Surrogate-model predictions

{"compound": "cubic Cu(100)/cubic PdCu3(100) interface", "method": "ML-estimated r²SCAN+rVV10", "interfacial work of separation [J/m^2]": 4.16}
{"compound": "hexagonal WS2(0001)/rhombohedral Ba3V2O8(01-12) interface", "method": "ML-estimated r²SCAN+rVV10", "interfacial work of separation [J/m^2]": 0.28}